1. As4N4Cl8 (P42/n): ML-r²SCAN+rVV10 shifted to the HSE06 gap 589 nm birefringence 0.070
2. Cd₂FeZr₂ (I4/mmm, tetragonal): ML-DFT-r2SCAN largest local moment 2.07 Bohr magnetons
3. TbPtGe (C2/m): ML-DFT-r2SCAN R(650 nm) 48.4 %
4. Co₄Zn₅ (Immm, orthorhombic): ML-DFT-r2SCAN second-order elastic constant C12 115 GPa